Estimates for ideal, clean interfaces

hexagonal Zr5Al3C(0001) on tetragonal MnPd(110)
functional: ML-r2SCAN+rVV10
work of interfacial separation: 3.42 J m-2

rhombohedral Sb(01-15) on tetragonal LaCuOS(001)
functional: ML-r2SCAN+rVV10
remark: this method failed a lab check: work of separation
work of interfacial separation: 0.91 J m-2